Surrogate-model predictions

With ML-DFT-HSE06, we obtain for the $\mathrm{Na_{Al}}$–$\mathrm{F_{O}}$ complex in α-Al$_2$O$_3$ in R$\bar{3}$c a pair binding energy (neutral defects, energy cost of separating the pair) of 8.13 eV.
Calculations on the $\mathrm{Ti_{Ga}}$–$\mathrm{Li_{In}}$ complex in monoclinic InGaZnO$_4$ in P2/m (long-range-ordered alloy) with ML-predicted DFT-HSE06 yield a pair binding energy (neutral defects, energy cost of separating the pair) of 2.75 eV.
With surrogate DFT-HSE06, we obtain for the $\mathrm{Si_{i}}$–$\mathrm{F_{i}}$ complex in Si a pair binding energy (E$_F$ at the VBM, energy cost of separating the pair) of 0.66 eV.
Calculations on the $\mathrm{Sb_{C}}$–$\mathrm{F_{C}}$ complex in 4H-SiC in P6$_3$mc with surrogate DFT-HSE06 yield a pair binding energy ($\mathrm{F_{C}}$[+] + $\mathrm{Sb_{C}}$[+] → ($\mathrm{F_{C}}$-$\mathrm{Sb_{C}}$)[2+], energy cost of separating the pair) of 0.97 eV.
With estimated DFT-HSE06, we obtain for the $\mathrm{Na_{Hf}}$–$\mathrm{As_{O}}$ complex in monoclinic HfO$_2$ a pair binding energy ($\mathrm{As_{O}}$[-] + $\mathrm{Na_{Hf}}$[3-] → ($\mathrm{As_{O}}$-$\mathrm{Na_{Hf}}$)[4-], energy cost of separating the pair) of -0.44 eV.
Calculations on the $\mathrm{Ge_{Si}}$–$\mathrm{As_{O}}$ complex in α-quartz SiO$_2$ in P3$_2$21 with ML-predicted DFT-HSE06 yield a pair binding energy ($\mathrm{As_{O}}$[+] + $\mathrm{Ge_{Si}}$[0] → ($\mathrm{As_{O}}$-$\mathrm{Ge_{Si}}$)[+], energy cost of separating the pair) of 0.82 eV.
Calculations on the $\mathrm{Li_{Ga}}$–$\mathrm{I_{N}}$ complex in GaN with ML-DFT-HSE06 yield a pair binding energy (neutral defects, energy cost of separating the pair) of 7.27 eV.
Calculations on Br on O's site next to Zn on Zr's site in HfZrO4 in Pc (an ordered alloy) with ML-DFT-HSE06 yield a pair binding energy (E$_F$ at the CBM, energy cost of separating the pair) of 0.97 eV.